Rough figures, taken from calculations and perturbed at random

approximate HSE06 predicts that the nearest-neighbour configuration of the As monovacancy and the O_As substitutional defect in zinc-blende GaAs (remark: the host may rearrange around O_As–v_As(0); O_As–v_As can rearrange into a lower defect; v_As can rearrange into a lower defect) has an equilibrium binding energy at mid-gap of 1.25 eV.
approximate HSE06 predicts that C at a site normally held by Si and F occupying one O site on neighbouring sites in α-quartz SiO2 (remark: the host may rearrange around F_O(0)) has a binding energy with pair and constituents neutral of 2.38 eV.